# Surrogate-model predictions (not first-principles results)

formula & symmetry & case & theory & surface energy per unit area [J m-2] \\
\hline
(20-1) BCdF6IRa surface & C2/m & - & ML-r2SCAN+rVV10 & 0.32 \\
Ba3PbSn4O12 & R3m & (01-18) surface & ML-r2SCAN meta-GGA & 1.23 \\